Estimated by a model fitted to DFT

monoclinic ZrO2, Si_Zr substitutional defect immediately neighbouring an extra N atom between lattice sites | ML-HSE06 | binding energy of the +2 complex: 1.62 eV
zinc-blende GaP (space group F-43m), In replacing a Ga atom paired with a H_i interstitial | estimated HSE06 | binding energy of the neutral pair: 0.02 eV
Hf0.5Zr0.5O2 in hafnia's polar orthorhombic form, with Hf and Zr in alternate (001) planes, Li_Hf-V_Zr pair | ML-predicted HSE06 | defect-pair binding energy for Li_Hf(-3) + v_Zr(-2) → Li_Hf–v_Zr(-5): -0.02 eV
zinc-blende AlAs, extra Al atom between lattice sites as a nearest neighbour of a single Cl interstitial | estimated HSE06 | charge-neutral pair binding energy: 2.09 eV
tetragonal SrTiO3 (space group I4/mcm), Ge on Ti's site next to In on Ti's site | surrogate HSE06 (remark: shallow levels aren't counted) | 0/-1 thermodynamic level (from VBM): 0.45 eV
rhombohedral LaAlO3, W substituting for Al directly beside Y occupying one La site | ML-estimated HSE06 | energy gain upon W_Al(+3) + Y_La(0) → W_Al–Y_La(+3): 0.12 eV
litharge-type SnO, Ga on O's site next to interstitial Cl | ML-HSE06 | binding energy associated with Ga_O(+1) + Cl_i(+1) → Ga_O–Cl_i(+2): 0.91 eV
beta-Ga2O3, complex of substitutional La on the Ga site and the Sr-on-Ga substitution at nearest-neighbour separation | estimated HSE06 | energy lowering upon pairing, La_Ga(0) + Sr_Ga(0) → La_Ga–Sr_Ga(0): 0.3 eV
wurtzite AlN, single Ti atom replacing Al in the first coordination shell of the As_Al substitutional defect | estimated HSE06 (remark: shallow levels aren't counted) | thermodynamic charge transition level (+3/+2) from the valence band: 2.34 eV
crystalline InGaZnO4, with Ga and Zn ordered in rows, Al substituting for Ga in the first coordination shell of one P atom in place of a host In atom | ML-predicted HSE06 | complex binding energy for total charge 0: 0.09 eV
β-Si3N4 (space group P63/m), In on Si's site next to Ti on Si's site | ML-HSE06 | binding energy (positive if they attract) (between neutral defects): 0.11 eV
sphalerite ZnTe, Te monovacancy next to the Y-on-Zn substitution | estimated HSE06 | binding energy (positive if they attract) (Y_Zn(-1) + v_Te(0) → Y_Zn–v_Te(-1)): 0.94 eV